Rough figures, taken from calculations and perturbed at random.

Evaluating the E_seg (from bulk Si) for interstitial Cu at the Si₀.₇₅Ge₀.₂₅/Si(110) interface (areal density 1.19 × 10¹⁴ cm⁻²) (remark: the alloy is an ordered stand-in) with approximate r²SCAN gives about -0.02 eV.
We report the approximate r²SCAN segregation energy from bulk GaAs for the C-for-As or C-for-P substitution at the heterointerface of In₀.₅Ga₀.₅P on (001)-oriented GaAs (areal density 0.78 × 10¹⁴ cm⁻²) as 0.03 eV.
Question: For the Bi-for-As or Bi-for-P substitution at the heterointerface of In₀.₅Ga₀.₅As on (001)-oriented InP (areal density 1.43 × 10¹⁴ cm⁻²), what is the segregation energy from bulk In₀.₅Ga₀.₅As in approximate r²SCAN? Answer: about 0.0 eV.
Property: segregation energy from bulk In₀.₅Ga₀.₅As; system: Mg in place of Al, Ga or In at the interface of In0.5Al0.5As on In0.5Ga0.5As(001) (1.44×10¹⁴ per cm²); approximate HSE06 value: about 0.01 eV.
Our approximate r²SCAN estimate of the segregation energy from bulk GaN for As_N at the Al₀.₂₅Ga₀.₇₅N/GaN(0001) interface (areal density 2.85 × 10¹⁴ cm⁻²) is about 0.0 eV.
For reference, the approximate r²SCAN segregation energy from bulk InP for Cu as an interstitial at the interface of In0.5Al0.5As on InP(001) (0.72×10¹⁴ per cm²) is about 0.0 eV.
Modelling the Mn-for-Al or Mn-for-Ga substitution at the heterointerface of Al₀.₂₅Ga₀.₇₅N on (0001)-oriented GaN (areal density 2.85 × 10¹⁴ cm⁻²) with approximate HSE06, one finds that the segregation energy from bulk GaN is 0.0 eV.
Approximate r²SCAN segregation energy from bulk Si₀.₅Ge₀.₅ for substitutional Tl on Ge or Si sites at the Si₀.₅Ge₀.₅/Ge(001) interface (areal density 1.55 × 10¹⁴ cm⁻²) (remark: the alloy is an ordered stand-in): -0.2 eV.
In the approximate HSE06 description of the Cd-for-Ga or Cd-for-In substitution at the heterointerface of In₀.₅Ga₀.₅As on (001)-oriented InP (areal density 1.43 × 10¹⁴ cm⁻²), the segregation energy from bulk In₀.₅Ga₀.₅As is about 0.02 eV.
Within approximate HSE06, the E_seg (from bulk Si) for the Si₀.₅Ge₀.₅/Si(111) heterojunction with Te on an interfacial Ge or Si site (areal density 1.95 × 10¹⁴ cm⁻²) (remark: the alloy is an ordered stand-in) comes to 0.0 eV.
What does approximate r²SCAN give for the segregation energy from bulk GaP of interstitial Br at the GaP/Si(001) interface (areal density 1.69 × 10¹⁴ cm⁻²)? -0.38 eV.
For interstitial H at the Si₀.₅Ge₀.₅/Si(110) interface (areal density 0.6 × 10¹⁴ cm⁻²) (remark: the alloy is an ordered stand-in), we find the approximate r²SCAN segregation energy from bulk Si₀.₅Ge₀.₅ to be about 0.0 eV.
